Predictions of a model fitted to DFT for possibly hypothetical materials (not simulated directly):

1. tetragonal Bi2MgO6(110)/cubic Cu(110) junction, fit 4: ML-r2SCAN+rVV10 minimum interfacial distance 1.82 Å
2. cubic TbMg(110)/orthorhombic LaInO3(001) junction, fit 2: ML-r2SCAN+rVV10 minimum interfacial distance 2.05 Å
3. cubic NaCl(100)/hexagonal ZnO(11-20) junction: ML-r2SCAN+rVV10 minimum interfacial distance 2.29 Å
4. cubic AcH2(111)/cubic IrAs3(100) junction: ML-r2SCAN+rVV10 minimum interfacial distance 2.54 Å
5. F-43m YNiBi(110) on Fd-3m C(110), fit 4: ML-r2SCAN+rVV10 minimum interfacial distance 2.05 Å
6. orthorhombic SiSe2(010)/orthorhombic ZrO2(110) junction: ML-r2SCAN+rVV10 minimum interfacial distance 2.89 Å
7. cubic ScS(100)/orthorhombic CaZrO3(010) junction: ML-r2SCAN+rVV10 minimum interfacial distance 2.10 Å
8. cubic LaSe(100)/orthorhombic Bi2GeO5(100) junction: ML-r2SCAN+rVV10 minimum interfacial distance 2.25 Å